ordered Ti0.5Zr0.5N (P4/mmm, tetragonal); ML-r2SCAN, quasi-harmonic to first order; mean linear thermal expansion at 300 K by r2SCAN: 8.0 10⁻⁶/K
Cu2TiSe3 (copper titanium selenide) (C2/m, monoclinic), Ni incorporated on the Cu sublattice (NiCu); ML-r2SCAN with HSE06 band edges (remark: further charges may be stable); transition level above valence band (+1/0): 0.28 eV